Approximate values from a learned model for possibly hypothetical materials

Task: estimate the ML-r²SCAN result for AlZnCuRu (R3m).
Answer: plasma frequency 5.47 eV

Q: What does ML-r²SCAN+rVV10 give for Hf2PNSe (R-3m, rhombohedral)?
A: The plasma frequency is 1.73 eV.

Task: estimate the ML-r²SCAN+rVV10, from the Fermi surface result for TiSbTe4 (P2/c).
Answer: mean plasma frequency 2.36 eV

Q: What does ML-r²SCAN give for NbMnRuAl (F-43m, cubic)?
A: The plasma frequency is 2.73 eV.